Machine-learning estimates, not calculations

formula	case	functional	binding energy (positive if they attract) (K_Si(-2) + Be_i(+2) → K_Si–Be_i(0)) [eV]
α-quartz silicon dioxide	pair made of a Be interstitial and K replacing Si (Be_i–K_Si)	ML-estimated HSE06 hybrid DFT	4.49